These calculated values have been blurred a little, so none is exact.

Density functional theory with approximate r²SCAN puts the ΔE_seg (Al0.5Ga0.5As bulk → interface) for substitutional Sb on the As site at the Al0.5Ga0.5As/GaAs(001) interface (1.56 x 10^14 cm^-2) at about -0.1 eV.
The approximate r²SCAN number for the dopant segregation energy (interface minus Si bulk) of the Ge/Si(111) heterojunction with Br incorporated interstitially at the interface (1.95 x 10^14 cm^-2) (remark: another sort of site lies lower) is -0.48 eV.
Modelling O_i at the GaP/Si(001) heterointerface (1.69 x 10^14 cm^-2) with approximate HSE, one finds that the ΔE_seg (GaP bulk → interface) is -1.64 eV.
The ΔE_seg (In0.5Al0.5As bulk → interface) obtained with approximate r²SCAN for Mg in place of Al, Ga or In at the interface of In0.5Al0.5As on In0.5Ga0.5As(001) (1.44×10¹⁴ per cm²) is about -0.14 eV.
This section concerns carbon substituted for arsenic or phosphorus at the interface between In0.5Ga0.5As and the InP(001) substrate (1.43 x 10^14 cm^-2), whose ΔE_seg (InP bulk → interface) in approximate r²SCAN is about -0.21 eV.
The approximate r²SCAN result for the ΔE_seg (GaAs bulk → interface) of Be in place of Ga or In at the interface of In0.25Ga0.75As on GaAs(001) (1.56×10¹⁴ per cm²) is about -0.2 eV.
The approximate HSE dopant segregation energy (interface minus Si bulk) for H_i at the Si0.5Ge0.5/Si(001) heterointerface (1.69 x 10^14 cm^-2) (remark: the alloy is an ordered stand-in) is about 0.02 eV.
Based on approximate r²SCAN, the ΔE_seg (In0.5Al0.5P bulk → interface) for substitutional N on the P site at the In0.5Al0.5P/In0.5Ga0.5P(001) interface (1.55 x 10^14 cm^-2) is estimated at 0.01 eV.
Question: For H_i at the Si0.75Ge0.25/Si(110) heterointerface (1.19 x 10^14 cm^-2) (remark: the alloy is an ordered stand-in), what is the ΔE_seg (Si0.75Ge0.25 bulk → interface) in approximate r²SCAN? Answer: 0.0 eV.
According to approximate r²SCAN, the ΔE_seg (GaAs bulk → interface) for beryllium substituted for gallium or indium at the interface between In0.5Ga0.5P and the GaAs(001) substrate (1.56 x 10^14 cm^-2) equals 0.01 eV.
The approximate r²SCAN result for the dopant segregation energy (interface minus Si bulk) of the Si-on-Si0.75Ge0.25(001) heterojunction with Sb incorporated on an interfacial Ge or Si lattice site (0.83 x 10^14 cm^-2) (remark: the alloy is an ordered stand-in) is about 0.0 eV.
Q: What is the approximate HSE ΔE_seg (In0.25Ga0.75N bulk → interface) for Cu_i at the In0.25Ga0.75N/GaN(0001) heterointerface (2.85 x 10^14 cm^-2)? A: 0.0 eV.
